Machine-learning estimates, not calculations

Within ML-r2SCAN+rVV10, Im$\bar{3}$m Fe (110) covered by P4$_1$32 Mo$_3$Al$_2$C (110) is found to have an ideal work of separation of 4 J m-2.
Within ML-r2SCAN+rVV10, Pm$\bar{3}$m LaPd$_3$ (110) covered by P6/mmm TaB$_2$ (10$\bar{1}$2) is found to have an ideal work of separation of 3.5 J m-2.
P6$_3$/mmc Hf$_3$Al$_3$C$_5$ (0001) covered by Im$\bar{3}$m Mo (110) was studied in ML-r2SCAN+rVV10, where its ideal work of separation equals 3.6 J m-2.
P$\bar{6}$2m TaN (10$\bar{1}$0) covered by P4/mmm TaRu (110) was studied in ML-r2SCAN+rVV10, where its ideal work of separation equals 4.7 J m-2.
P$\bar{3}$m1 CaMg$_2$Bi$_2$ (0001) covered by P4mm PbTiO$_3$ (100) was studied in ML-r2SCAN+rVV10, where its ideal work of separation equals 1.3 J m-2.
Pna2$_1$ CdP$_2$ (110) covered by I4$_1$/a SrMoO$_4$ (001) was studied in ML-r2SCAN+rVV10, where its ideal work of separation equals 0.6 J m-2.
I4/mmm Cs$_2$HgO$_2$ (001) covered by P6/mmm BaAg$_5$ (10$\bar{1}$0) was studied in ML-r2SCAN+rVV10 (remark: this method failed a lab check: work of separation), where its ideal work of separation equals 0.5 J m-2.
Pcca BiGaO$_3$ (001) covered by Pm$\bar{3}$n Nb$_3$Sn (110) was studied in ML-r2SCAN+rVV10 (remark: this method failed a lab check: work of separation), where its ideal work of separation equals 2.3 J m-2.